ML estimates (not simulated directly):

With ML-r2SCAN+rVV10 with HSE06 band edges, we obtain for TeO2(101) (P41212) on AlAs(110) (F-43m) a valence band offset Ev(TeO2) − Ev(AlAs) of -2.1 eV. Calculations on BaMg2As2(0001) (P-3m1) on TiS3(001) (P21/m) with ML-r2SCAN+rVV10 with HSE06 band edges yield a valence band offset Ev(BaMg2As2) − Ev(TiS3) of 0.7 eV.